Approximate values from a learned model for possibly hypothetical materials (not first-principles results).

| formula | space group | theory | result |
|---|---|---|---|
| Sc2PtPdAl4 | Amm2 | ML-DFT (r2SCAN) | elastic modulus c12 108 GPa |
| NbCa2O5 | I4/m, No. 87 | ML-r2SCAN shifted to the HSE06 gap | ordinary index no at 589 nm (E ⊥ c) 2.01 |